Output of a DFT surrogate for materials that may not exist

[ML-r²SCAN+rVV10 with HSE06 band edges] monolayer GaS on NiSi2(110) (remark: this method failed a lab check): n-type SBH = 1.08 eV
[ML-r²SCAN+rVV10 with HSE06 band edges] single-layer GaTe/Cd(10-10) (remark: this method failed a lab check): n-type SBH = 0.53 eV